amorphous Ni48B35Co10Ti7 by ML-DFT-r2SCAN (remark: a learned potential made the glass; the modulus is about 15% above a fully relaxed glass's) -> Young's modulus 177 GPa
amorphous Ge54Ga8Sb8Se30 by ML-r2SCAN+rVV10 (remark: a learned potential made the glass) -> Young's modulus 51.0 GPa
non-crystalline Sb42Bi19S39 by ML-r2SCAN+rVV10 (remark: a learned potential made the glass) -> Young's modulus 26.3 GPa
non-crystalline Ta72H28 (density 1.948 g/cm³) by ML-r2SCAN+rVV10 (remark: a learned potential made the glass) -> Young's modulus 154 GPa
non-crystalline 52.7La2O3–47.3WO3 (mol%) by ML-r2SCAN+rVV10 (remark: a learned potential made the glass) -> Young's modulus 65 GPa
non-crystalline 29.8Al2O3–38.4WO3–29.1SiO2–2.6Ga2O3 (mol%) by ML-r2SCAN+rVV10 (remark: a learned potential made the glass) -> Young's modulus 64 GPa
non-crystalline Mo64Fe24N12 by ML-DFT-r2SCAN (remark: a learned potential made the glass; the modulus is about 15% above a fully relaxed glass's) -> Young's modulus 174 GPa
amorphous Si79Ba21 oxynitride with 45% N by ML-r2SCAN+rVV10 (remark: a learned potential made the glass) -> Young's modulus 97 GPa
non-crystalline 49.7HfO2–34.7SiO2–15.6Ta2O5 (mol%) by ML-r2SCAN+rVV10 (remark: a learned potential made the glass) -> Young's modulus 96 GPa
amorphous S62Zr23B15 by ML-DFT-r2SCAN (remark: a learned potential made the glass; the modulus is about 15% above a fully relaxed glass's) -> Young's modulus 43.5 GPa
non-crystalline 57.5HfO2–25La2O3–17.5TiO2 (mol%) by ML-r2SCAN+rVV10 (remark: a learned potential made the glass) -> Young's modulus 108 GPa
non-crystalline Ga29W20Ge6Se45 by ML-r2SCAN+rVV10 (remark: a learned potential made the glass) -> Young's modulus 56 GPa
non-crystalline 74.9SnO2–7Ga2O3–11.8GeO2–6.4HfO2 (mol%) by ML-r2SCAN+rVV10 (remark: a learned potential made the glass) -> Young's modulus 124 GPa
non-crystalline Ge41Si6Se53 by ML-r2SCAN+rVV10 (remark: a learned potential made the glass) -> Young's modulus 27.0 GPa
non-crystalline C63H29B8 (density 2.943 g/cm³) by ML-r2SCAN+rVV10 (remark: a learned potential made the glass) -> Young's modulus 593 GPa
non-crystalline Si61B21H13N5 (density 2.113 g/cm³) by ML-r2SCAN+rVV10 (remark: a learned potential made the glass) -> Young's modulus 102 GPa